Estimates from a network trained on simulations for real and hypothetical materials:

[ML-r2SCAN+rVV10] Cd (0001)/Mo-terminated rhombohedral MoB2-structured MoB2 (0001) (remark: this method failed a lab check): W_sep = 2.81 J/m²
[ML-DFT (r2SCAN)] Ba2MgO6S (space group Fm-3m), (100)-oriented surface, from the bulk band edges: ionisation energy = 3.68 eV
[ML-r2SCAN with HSE06's shift] Al–Ti–O glass (28.1 at.% Al, 9.9 at.% Ti and 62 at.% O) (remark: a learned potential made the glass; this method failed a lab check): predicted E_Tauc = 4.33 eV
[ML-r2SCAN with HSE06 band edges] YCuSe2 (space group C2/m), P on Se's site (remark: further charges may be stable): (-1/0) charge transition level above the VBM = 0.22 eV
[ML-r2SCAN+rVV10] film of orthorhombic Ir2Si (001) on tetragonal Cu2ZnSnSe4 (100) (remark: this method failed a lab check): W_sep = 1.89 J/m²
[ML-r2SCAN and r2SCAN+rVV10] LiScCl4 (space group Pbcn): high-frequency relative permittivity = 3.23
[ML-r2SCAN with HSE06's shift] amorphous Si36Ta33Zr31 oxide (remark: a learned potential made the glass; this method failed a lab check): predicted E_Tauc = 5.10 eV
[ML-hybrid DFT (HSE06)] Ba2MgUO6 (space group Fm-3m): high-frequency relative permittivity = 3.88
[an ML model of a dielectric-dependent hybrid with spin–orbit coupling] junction between PbHf0.25Ti0.75O3 and K0.5Ag0.5NbO3, coherently strained to (001)-oriented SrTiO3 (remark: this method failed a lab check): valence band offset of PbHf0.25Ti0.75O3 with respect to K0.5Ag0.5NbO3 = 0.57 eV
[ML-hybrid DFT (HSE06)] CdSiN2 (space group I-42d), Mg on Cd's site (remark: further charges may be stable): (-1/0) charge transition level above the VBM = 3.48 eV
[ML-DFT (r2SCAN)] Bi in Cu at 450 K: ΔG_seg (bulk → GB) = -1.05 eV
[ML-DFT (r2SCAN)] TiMg5 (space group P4/mmm), (110) surface: electron work function = 3.76 eV